Estimated by a model fitted to DFT

Calculations on interstitial Cr diffusion in GaN (space group P63mc) (wurtzite, charge 0) with estimated HSE06 yield an activation energy for migration of 2.01 eV.

Calculations on the -2 state of substitutional P on the Ge sublattice diffusing with a Ge vacancy in Ge (space group Fd-3m) (diamond-cubic) with estimated HSE06 yield a migration barrier of 1.09 eV.